# Approximate values from a learned model for known or invented materials (not first-principles results)

When Pnnm RuAs2(010) on Pnma SnSe(100) is calculated with ML-r2SCAN+rVV10 (remark: this method failed a lab check), the separation work is 0.6 J m⁻². We ran ML-r2SCAN+rVV10 on B2 HoHg(110) covered by normal spinel MgIn₂S₄(100) (remark: this method failed a lab check) and found that its separation work is 2.2 J m⁻². We ran ML-r2SCAN+rVV10 on hexagonal perovskite Ba₅Nb₄O₁₅(0001) covered by tetragonal Sr₃SiO₅(110) (remark: this method failed a lab check) and found that its separation work is 1.2 J m⁻². When orthorhombic Sr₃GeO(100) covered by TiSi₂(010) (Cmcm) is calculated with ML-r2SCAN+rVV10 (remark: this method failed a lab check), the separation work is 1.3 J m⁻².